Estimated by a model fitted to DFT

2H-MoS2 in P63/mmc, Cl on S's site next to Zn on Mo's site
functional: ML-HSE06
pairing energy (Cl(S)^{•} + Zn(Mo)′′ -> (Cl(S)–Zn(Mo))′, positive means attraction): 1.59 eV

4H-CSi in P6_3mc, #186, defect pair of sulfur on the carbon site and the vanadium interstitial
functional: ML-estimated HSE06
pairing energy (S(C)^{••} + vanadium(i)^{×} -> (S(C)–vanadium(i))^{••}, positive means attraction): 0.33 eV

monoclinic Ga2O3, Fe(Ga)–Cl(i)
functional: ML-predicted HSE06
pairing energy (Fe(Ga)^{×} + Cl(i)^{•} -> (Fe(Ga)–Cl(i))^{•}, positive means attraction): 0.2 eV

monoclinic HfO2 in P2_1/c, #14, F(O)–Nb(Hf)
functional: surrogate HSE06
pairing energy (F(O)^{•} + Nb(Hf)′ -> (F(O)–Nb(Hf))^{×}, positive means attraction): 0.44 eV